Properties predicted by machine learning (not calculations).

ML-HSE06 + spin-orbit coupling gives In$_{0.1875}$Ga$_{0.8125}$Sb/In$_{0.3125}$Ga$_{0.6875}$Sb on a (001) Al$_{0.0625}$Ga$_{0.9375}$As substrate (remark: this method failed a lab check) a hole barrier from the first layer into the second of -0.03 eV. ML-HSE06 + spin-orbit coupling gives In0.3125Ga0.6875As0.125Sb0.875/ZnTe on InAs(001) (remark: this method failed a lab check) a hole barrier from the first layer into the second of 0.77 eV. ML-HSE06 + spin-orbit coupling predicts that In$_{0.6875}$Al$_{0.3125}$As/In$_{0.125}$Al$_{0.875}$As$_{0.4375}$Sb$_{0.5625}$ on a (001) InP substrate (remark: this method failed a lab check) has a hole barrier from the first layer into the second of -0.27 eV. ML-HSE06 + spin-orbit coupling gives In$_{0.3125}$Al$_{0.6875}$As$_{0.8125}$Sb$_{0.1875}$/Hg$_{0.6875}$Zn$_{0.3125}$Se$_{0.0625}$Te$_{0.9375}$ on a (001) GaSb substrate (remark: this method failed a lab check) a hole barrier from the first layer into the second of -0.36 eV. ML-HSE06 + spin-orbit coupling gives Si$_{0.8125}$Ge$_{0.0625}$Sn$_{0.125}$/Ge$_{0.96875}$Sn$_{0.03125}$ on a (001) Si substrate (remark: this method failed a lab check) a hole barrier from the first layer into the second of -0.57 eV. ML-HSE06 + spin-orbit coupling predicts that In0.3125Al0.4375Ga0.25N/In0.1875Ga0.8125N on AlN(0001) (remark: this method failed a lab check) has a hole barrier from the first layer into the second of -0.12 eV. ML-HSE06 + spin-orbit coupling predicts that Hg$_{0.375}$Cd$_{0.125}$Mg$_{0.5}$Te/CdSe$_{0.5625}$Te$_{0.4375}$ on a (110) CdTe substrate (remark: this method failed a lab check) has a hole barrier from the first layer into the second of 0.09 eV. ML-HSE06 + spin-orbit coupling predicts that GaSb/Al$_{0.125}$Ga$_{0.875}$As on a (001) InAs substrate (remark: this method failed a lab check) has a hole barrier from the first layer into the second of 0.34 eV. ML-HSE06 + spin-orbit coupling gives In0.5625Al0.0625Ga0.375As/Al0.75Ga0.25As on InP(001) (remark: this method failed a lab check) a hole barrier from the first layer into the second of 0.22 eV. ML-HSE06 + spin-orbit coupling predicts that In$_{0.5}$Ga$_{0.5}$P/Si$_{0.78125}$Ge$_{0.21875}$ on a (110) Ge substrate (remark: this method failed a lab check) has a hole barrier from the first layer into the second of -0.46 eV. ML-HSE06 + spin-orbit coupling predicts that GaAs/CdS$_{0.25}$Se$_{0.75}$ on a (001) GaAs substrate (remark: this method failed a lab check) has a hole barrier from the first layer into the second of 0.72 eV. ML-HSE06 + spin-orbit coupling predicts that In$_{0.25}$Al$_{0.75}$As$_{0.125}$P$_{0.875}$/AlAs$_{0.25}$Sb$_{0.75}$ on a (001) InP substrate (remark: this method failed a lab check) has a hole barrier from the first layer into the second of -0.80 eV. ML-HSE06 + spin-orbit coupling predicts that Si$_{0.5625}$Ge$_{0.4375}$/Si$_{0.96875}$Ge$_{0.03125}$ on a (001) Ge substrate (remark: this method failed a lab check) has a hole barrier from the first layer into the second of 0.18 eV. ML-HSE06 + spin-orbit coupling predicts that Al$_{0.25}$Ga$_{0.75}$As/In$_{0.375}$Ga$_{0.625}$P on a (001) Al$_{0.6875}$Ga$_{0.3125}$As substrate (remark: this method failed a lab check) has a hole barrier from the first layer into the second of 0.28 eV. ML-HSE06 + spin-orbit coupling predicts that InAs0.8125P0.1875/AlAs on GaAs0.1875Sb0.8125(001) (remark: this method failed a lab check) has a hole barrier from the first layer into the second of 0.21 eV. ML-HSE06 + spin-orbit coupling gives In$_{0.8125}$Ga$_{0.1875}$As/In$_{0.125}$Al$_{0.1875}$Ga$_{0.6875}$As$_{0.8125}$P$_{0.1875}$ on a (001) GaSb substrate (remark: this method failed a lab check) a hole barrier from the first layer into the second of -0.12 eV.